Estimates, from a fitted model

Columns: ML-estimated bandgap [eV]; ML-estimated characteristic Debye temperature [K]
ReY3O7: 1.24, 468
Fe5Cr3K4F26: 3.03, 366
monoclinic SnS3 [#11]: 1.91, 239
Tl2MgI4: 2.88, 105
In5Cd4RbS12: 2.34, 217
K6Ta2.6Nb1.4S22: 1.93, 202
Pr2Br5: 1.45, 168
Na5Al3SnHgTe10: 1.31, 154
MgEuAsO: 0.97, 306
La0.39Y0.61H3: 2.28, 456
EuRb2GeS4: 2.39, 196
KSnSe0.03S2.97Au: 2.30, 152
Sr2Mg0.2Ca0.8WO6: 3.60, 422
ZnSiSb2: 1.18, 280
Nd4Se3S4 [Amm2]: 1.63, 266
LuSi0.2Sn0.8Au: 0.32, 254
Ti2SnS6: 0.91, 290
Li0.2Rb0.8PPbO4: 4.31, 253
BiLa3O6: 3.20, 310
Li0.93Zn0.1Ge1.9Ga0.07N3: 3.73, 627
Ba2MnAg1.46Cu0.4Se2Cl2: 2.28, 191
CuBa6H16Cl6O12: 3.25, 270
Ga0.9Hg0.08Sb0.92Te0.1: 0.62, 242
cubic Rb2Mn0.9Cd0.1Cl6 [#225]: 1.94, 169